ML-r2SCAN predicts that a V3Co electrode on a-SiO2 (remark: a learned potential made the glass; this method failed a lab check) has an effective work function of 3.99 eV.

ML-r2SCAN predicts that a Co3Os electrode on a-ZrO2 (remark: a learned potential made the glass; this method failed a lab check) has an effective work function of 4.43 eV.

ML-r2SCAN predicts that a crystalline Al3Ni electrode on a-ZrO2 (remark: a learned potential made the glass; this method failed a lab check) has an effective work function of 3.59 eV.

ML-r2SCAN gives a crystalline Hf3WC4 electrode on a-HfO2 (remark: a learned potential made the glass; this method failed a lab check) an effective work function of 3.96 eV.

ML-r2SCAN predicts that a Cd3Nb electrode on a-Al2O3 (remark: a learned potential made the glass; this method failed a lab check) has an effective work function of 3.85 eV.

ML-r2SCAN gives a Fe3Ta electrode on a-Al2O3 (remark: a learned potential made the glass; this method failed a lab check) an effective work function of 4.11 eV.

ML-r2SCAN gives crystalline Bi3Ti on amorphous Al2O3 with 2 O/nm² between them (remark: a learned potential made the glass; this method failed a lab check) an effective work function of 4.22 eV.

ML-r2SCAN gives a crystalline ScW electrode on a-Al2O3, with 2 interfacial O atoms per nm² (remark: a learned potential made the glass; this method failed a lab check) an effective work function of 3.52 eV.

ML-r2SCAN predicts that Sb3Zr on amorphous Al2O3 (remark: a learned potential made the glass; this method failed a lab check) has an effective work function of 4.51 eV.

ML-r2SCAN predicts that a W3Mg electrode on a-Al2O3 (remark: a learned potential made the glass; this method failed a lab check) has an effective work function of 3.48 eV.

ML-r2SCAN gives GaTa on amorphous HfSiO4 (remark: a learned potential made the glass; this method failed a lab check) an effective work function of 4.36 eV.

ML-r2SCAN predicts that a CuCr electrode on a-HfO2 (remark: a learned potential made the glass; this method failed a lab check) has an effective work function of 3.92 eV.

ML-r2SCAN predicts that a crystalline Au3ZrN4 electrode on a-ZrO2, with 2 interfacial O atoms per nm² (remark: a learned potential made the glass; this method failed a lab check) has an effective work function of 4.34 eV.

ML-r2SCAN predicts that Y3Ir on amorphous HfO2 with 7 O/nm² between them (remark: a learned potential made the glass; this method failed a lab check) has an effective work function of 3.33 eV.

ML-r2SCAN gives a crystalline Mo3HfN4 electrode on a-SiO2 (remark: a learned potential made the glass; this method failed a lab check) an effective work function of 3.53 eV.

ML-r2SCAN gives a CoPt electrode on a-ZrO2 (remark: a learned potential made the glass; this method failed a lab check) an effective work function of 4.82 eV.